Machine-learning estimates, not calculations

4H-SiC, N(i) in the -3 charge state / ML-r2SCAN / activation energy for migration 2.59 eV
WS2, Sb in interstitial configuration with charge +3, bulk 2H / estimated r2SCAN / diffusion barrier 1.54 eV
bixbyite Sc2O3, interstitially diffusing Sb, q = +1 / ML-r2SCAN / rate-limiting migration barrier 1.34 eV
ZnO, P_O bound to a nearest-neighbour O vacancy in the +3 charge state, wurtzite / surrogate HSE06 / migration barrier 1.77 eV